Q: What does ML-DFT (r2SCAN) give for ScPdMg [Pnma]?
A: The reflectance (λ = 450 nm) is 49 %.

Q: What does ML-DFT (r2SCAN) give for CdP2Se4 [Fd-3m] (at 300 K)?
A: The median group velocity vg of the heat carriers is 1.8 km s⁻¹.

Task: estimate the ML-DFT (r2SCAN) result for LaIr2SnGa [P4/nmm].
Answer: interband contribution to ε2 at 0.5 eV 53

Task: estimate the ML-DFT (r2SCAN) result for Zr8RhPd3 [P4/mmm].
Answer: luminous transmittance T_lum for a 10 nm thin film 17 %

Q: What does ML-DFT (r2SCAN) give for BaMgAsF [P4/nmm] (at 300 K)?
A: The percentage of lattice thermal conductivity from wave-like tunnelling is 2.

Q: What does ML-DFT (r2SCAN) give for the (001) surface of RbLaV2O7 [P4/mmm]?
A: The isotropic part of the surface stress tensor (positive for tension) is 0.0 N/m.

Task: estimate the ML-DFT (r2SCAN) result for BaPt10Ta [Pmmm].
Answer: root-mean-square Fermi velocity 4.0 ×10⁵ m/s

Q: What does ML-r²SCAN + SOC give for AsH4I [P4/nmm]?
A: The bandgap (r2SCAN, SOC included) is 3.6 eV.

Q: What does ML-DFT (r2SCAN) give for V3Mn3C4 [C2/m]?
A: The real permittivity ε′ at 633 nm is 2.

Task: estimate the ML-DFT (r2SCAN) result for KLa4Pd15 [P4/mmm].
Answer: lowest plasmon frequency 9 eV

Task: estimate the ML-DFT (r2SCAN) result for MgNi6In2 [Pmm2].
Answer: resistivity × MFP along the best axis 10 ×10⁻¹⁶ Ω m²

Task: estimate the ML-r²SCAN + SOC result for Ca3BiAs [Pmmn].
Answer: spin splitting of the valence band 0.0 meV

Q: What does ML-r²SCAN+rVV10 shifted to the HSE06 gap give for Li6PC11O3F [P-1]?
A: The threshold energy for direct absorption of 10 per micrometer is 3.3 eV.

Task: estimate the ML-r²SCAN+rVV10 result for Cu2Te8Pt2Rh3 [I4/mmm].
Answer: imaginary relative permittivity (2nk) at 633 nm 19

Q: What does ML-r²SCAN shifted to the HSE06 gap give for Cu2GeTeS2 [Imm2]?
A: The threshold energy for direct absorption of 10 per micrometer is 1.7 eV.

Q: What does ML-r²SCAN+U give for BaSrNb4O12 [P4/mmm]?
A: The phonon band center is 323 1/cm.